# Values estimated by a neural network for real and hypothetical materials (not first-principles results)

Crystal; Space group; Case; Functional; Remark; Result
Ba2PaAmO6 (barium protactinium americium oxide); R-3m, no. 166; (10-11) slab, from the bulk band edges; ML-r²SCAN; -; valence band maximum below the vacuum level 2.64 eV
Pb (111)/LaGaO3 (120) (orthorhombic perovskite type) stack; -; -; ML-r²SCAN+rVV10; this method failed a lab check; ideal work of separation (W_sep) 0.51 J/m^2
amorphous Y47Sb46Ti7 oxynitride with 14% N; -; -; ML-r²SCAN; a learned potential made the glass; formation energy -2.46 eV per atom
non-crystalline SnO2–Ga2O3–ZnO (78 mol% SnO2, 13 mol% Ga2O3, 9 mol% ZnO); -; -; ML-r²SCAN with HSE06's shift; "a learned potential made the glass; this method failed a lab check"; estimated band gap energy by the Tauc method 2.31 eV